Learned estimates of DFT results (not first-principles results).

We ran ML-r²SCAN+rVV10 with HSE06 band edges on Fe(110) on BaO(110) (rock salt structure) and found that its electron barrier is 0.14 eV.
We ran ML-r²SCAN+rVV10 with HSE06 band edges on the interface between CuPd(110) and AlF3(10−10) and found that its electron barrier is 2.66 eV.